| crystal | symmetry | functional | result |
|---|---|---|---|
| zinc nickel oxide Zn8Ni5O16 | Pmmm, no. 47 | ML-HSE06 | magnetization M 0.001 μB/atom |
| PrAsO4 | I41/amd | ML-r²SCAN | wavenumber of the most intense infrared band 774 1/cm |
| La3Zn8 intermetallic | C2/m, no. 12 | ML-r²SCAN | imaginary part of the interband dielectric function at 2 eV 17.4 |
| BaMnF5 | Cmce | ML-r2SCAN+U+rVV10 shifted to the HSE06 gap | α_direct at λ = 589 nm 0.0 per μm |